ML estimates for real and hypothetical materials

- CuMg31O40V6 (Pm-3m), H interstitial defect: an ML model of the study of a defect (r2SCAN, against HSE06's band edges) (remark: further charges may be stable) defect formation energy at mid-gap under the most favorable growth conditions 1.3 eV
- Pd3Se8Ta2 (Pbam), Co-on-Ta substitution, at the allowed chemical potentials that minimize its formation energy: ML-r2SCAN with HSE06 band edges (remark: further charges may be stable) formation energy with the Fermi level at midgap 1.7 eV